compound & functional & interface energy [J/m²] \\
\hline
GaAs(001) with a PdCu₃ overlayer & ML-r2SCAN meta-GGA & 0.78 \\
Ga₂AsP(001) with a VSi₂ overlayer & ML-r2SCAN meta-GGA & 1.63 \\
AlGaAs₂(110) with a Mo₃Ga overlayer & ML-r2SCAN meta-GGA & 1.55 \\
AlGaN₂(0001̄) with a GdSi overlayer & ML-r2SCAN meta-GGA & 0.54 \\